Values estimated by a neural network for known or invented materials (not first-principles results).

O32Si7Zn16Zr [#82]; ML-r2SCAN meta-GGA; shear modulus G 45 GPa
BaNb5O15Rb4 [#123]; ML-r2SCAN meta-GGA; shear modulus G 115 GPa